compound & space group & case & method & enthalpy of solution from the pure element [eV] \\
\hline
Ti & P63/mmc & dilute In solute & ML-r2SCAN & -0.63 \\